ML estimates for materials that may not exist (not first-principles results)

| formula | space group | method | predicted Eg^SOC [eV] |
|---|---|---|---|
| Cs3K3HgSe4 | No. 4 | ML-r²SCAN+rVV10 | 1.91 |
| C10H13ClO5 | P-1 | ML-HSE06 hybrid DFT | 4.18 |